Surrogate-model predictions

| Compound | Space group | Case | Functional | Remark | Result |
|---|---|---|---|---|---|
| wurtzite AlN | - | nearest-neighbor pair of Na at an Al site and a C_N substitution | ML-HSE06 | shallow levels aren't counted | +5/+4 ionization level above the VBM 0.29 eV |
| α-Al2O3 | R-3c | Co interstitial directly beside one Sc atom in place of a host Al atom | ML-estimated HSE06 | - | binding energy for Sc_Al(0) + Co_i(+1) → Sc_Al–Co_i(+1) 0.31 eV |
| monoclinic ZrO2 | - | nearest-neighbor pair of a vacant zirconium site and carbon at a zirconium site | surrogate HSE06 | shallow levels aren't counted | ε(-4/-6) above the valence band maximum 5.02 eV |
| low quartz (SiO2) | - | one O atom in an interstitial position and Al at a site normally held by Si on neighbouring sites | ML-predicted HSE06 | shallow levels aren't counted | transition level above valence band (+1/0) 1.15 eV |
| C | - | interstitial Zr with charge +1, diamond-cubic | estimated HSE06 | - | migration barrier 2.35 eV |
| diamond cubic Si | Fd-3m | Be on Si's site next to S on Si's site | ML-estimated HSE06 | - | binding energy in the neutral charge state 3.64 eV |
| CdTe | F-43m | tin migration by the interstitial mechanism, zinc-blende, charge +1 | ML-HSE06 | - | migration barrier 0.75 eV |
| β-Si3N4 | - | Ti at a site normally held by Si in the first coordination shell of Sn substituting for Si | ML-predicted HSE06 | - | binding energy with the Fermi level at mid-gap -0.02 eV |